Estimates, from a fitted model

compound | ML-estimated Debye temperature Θ_D [K]
Hf0.1Ta0.9 = 246
Tb0.01Ce0.99CoSi3 = 427
Ge1 Se1 Te1 = 169
As5 Ba2 La5 = 223
Ge3 Pd1 Pr1 = 271
GdNi3.22Cu1.78 = 343
Sr1.25Ca0.75Fe2S5 = 289
Mo0.85Re0.15 = 432
EuAlSi3 = 370
Ta4Pd3Te15.2Nb0.8 = 160
Mn2.65Sn1.35 = 280
MnSiAu = 263
Cs1 Sb5 = 135
Ba1 S2 Ta1 = 245
Cd3 N1 Sn1 [Pm-3m] = 175
Al2 Fe2 Sr1 = 330
Co2 Sb2 Sr1 = 222
Nb5.3Mn7.7 = 398
As2 K1 Si2 [R-3m] = 276
As1 H2 In1 = 226
Li5 O6 Pb2 = 379
Al1 Sn2 V5 = 384
Ti3Si0.25Ge0.75C2 = 730
Mg2 Sb1 = 261